These calculated values have been blurred a little, so none is exact

{"compound": "hexagonal BN", "space_group": "P6_3/mmc", "system": "diffusion of interstitial Ru, q = +2", "method": "approximate DFT (r2SCAN)", "(0 0 1) in-plane migration barrier [eV]": 2.62}
{"compound": "θ-Al2O3", "space_group": "C2/m", "system": "diffusion of interstitial Ta, q = +5", "method": "approximate DFT (r2SCAN)", "remark": "r2SCAN's barrier changed by +0.77 eV from the smaller supercell to the larger, so it may not be converged in the cell's size; In r2SCAN a form with the displaced host atom further from the guest, or the host further rearranged, lies up to 0.3 eV below the lowest compact form; The r2SCAN search in 240 sites also met a path whose top is at only about 2.1 eV", "energy barrier for migration along [0 1 0] [eV]": 2.16}